README: all listed values are machine-learned estimates of what the stated method would give and should not be cited as calculations or measurements. Some random noise has been added.

Note on one Al atom in place of a host Si atom sitting between the Er film and the Si(111) surface (remark: an idealized interface): segregation energy (best interface site versus semiconductor bulk, negative values favour pile-up) with estimated r2SCAN is -0.9 eV.
The entry for the nearest-neighbour configuration of an interstitial Ag atom and one Zn atom in place of a host Ge atom in Ge records the estimated HSE06 association energy (energy released on pairing, with all species neutral) as 1.4 eV.
Here the pairwise binding energy for the nearest-neighbour configuration of Pt at an interstitial site and an interstitial O atom in litharge-type SnO (remark: all defects neutral) is given by estimated HSE06 as 0.34 eV.
For the defect-defect binding energy of a single N atom replacing O and the Ag_i defect side by side in CeO2 (remark: all defects neutral), estimated HSE06 yields 2.1 eV.
Estimated HSE06 predicts the pair binding energy for a pair of adjacent defects in SiGe comprising the Ba_Si substitutional defect and the Hf-on-Si substitution (remark: all defects neutral) to be 0.9 eV.
The estimated HSE06 result for the association energy (energy released on pairing, with all species neutral) of a complex of substitutional As on the Ge site and one Ca atom in place of a host Ge atom at nearest-neighbour separation in SiGe (F-43m) is about 1.4 eV.
Modelling an extra Ti atom between lattice sites at an interface site in the Y5Ge3/Si(001) stack (remark: an idealized interface) with estimated r2SCAN, one finds that the segregation energy (best interface site versus semiconductor bulk, negative values favour pile-up) is about -0.9 eV.
The estimated HSE06 functional places the interstitial binding energy (relative to the existing neutral cluster and a distant neutral interstitial, positive if bound) for the W interstitial bound to the vacancy-centred Ga4V cluster in silicon at 2.12 eV.
We report the estimated r2SCAN work of adhesion (energy per area to part the interface into relaxed surfaces, leaving the impurity where the energy is lower) for CuPd(110) deposited over an amount of Ti equivalent to 2/3 ML on PbF2(111) (fluorite structure) (remark: not checked against measurements) as 2.1 J/m2.
Checked the estimated r2SCAN+rVV10 relaxed separation work (lower of the values for leaving the impurity on the film or on the substrate) for the Ru(0001)-on-Sr-ended SrSnO3(010) (orthorhombic perovskite structure) interface carrying a sheet density of 1.1e15 Cr atoms per cm² (remark: this method failed a lab check: a work of adhesion's change between two substrates) and got 2.0 J/m2.
Method: estimated r2SCAN; property: relaxed work of separation (cost per unit area of detaching the film, with the impurity on the more favourable face); structure: the Cu(111)/Al-ended Nb2AlC(0001) (211 MAX structure) junction incorporating 6.7 atoms/nm² of O (remark: not checked against measurements); value: 1.7 J/m².
